Machine-learning estimates, not calculations

| Crystal | Theory | Remark | W_sep [J m⁻²] |
|---|---|---|---|
| Fd-3m LaPt2(110) on Pm-3m ScPt(110) | ML-r²SCAN+rVV10 | - | 2.8 |
| Pt(001)–Nb2C(01−12) interface | ML-r²SCAN+rVV10 | this method has passed no lab check, and failed one on pairs that react | 4.96 |
| Pmmn Cu3Al(100) on Cmce Ga(001) | ML-r²SCAN+rVV10 | - | 2.14 |
| P21/c Co2Al9(001) on Fm-3m TiN(100) | ML-r²SCAN+rVV10 | - | 1.97 |